Rough figures, taken from calculations and perturbed at random

baddeleyite-type HfO2, first-neighbour pair formed by the Ba_Hf substitutional defect and the Y-on-Hf substitution by approximate HSE06 (remark: Ba_Hf–Y_Hf(-1) has rearranged away from the named sites; the host may rearrange around Ba_Hf–Y_Hf(-1); the host may rearrange around Ba_Hf(0)) => binding energy of the pair in charge state -1 0.46 eV
α-quartz SiO2, phosphorus substituting for silicon paired with a missing oxygen atom by approximate HSE06 (remark: the host may rearrange around P_Si–v_O(+2)) => (+2/+1) level measured from the valence band maximum 0.99 eV